A fitted model's guesses for materials that may not exist (not simulated directly).

ML-r²SCAN predicts that a VLiN$_{2}$(110) slab (I-42d) has an ionization energy of 5.1 eV.
ML-HSE06 gives K$_{4}$Na$_{2}$Pd(HIO$_{6}$)$_{2}$·8H$_{2}$O (P-1) a predicted band gap of 3.8 eV.
an ML model of a learned potential predicts that amorphous Si97Sc3 oxynitride with 9% N has a density of 2.3 g/cm³.
an ML model of a dielectric-dependent hybrid + spin-orbit coupling gives the PbTiO$_{3}$–AgNbO$_{3}$ heterointerface on SrSnO$_{3}$(001) (remark: this method failed a lab check) a hole barrier from the first layer into the second of 0.3 eV.